Surrogate-model predictions for known or invented materials (not simulated directly):

ML-DFT (r2SCAN) run on O15Sr5Ta4 (#165) finished: ε∞ = 4.21
ML-DFT (r2SCAN) run on Ag4Se4Si (#82) finished: clamped-ion permittivity ε∞ computed with the r2SCAN functional = 8.1
ML-hybrid DFT (HSE06) run on HfLiS4Sc (#74) finished: ε∞ = 5.67
ML-hybrid DFT (HSE06) run on Al6C3N2 (#166) finished: ε∞ = 6.05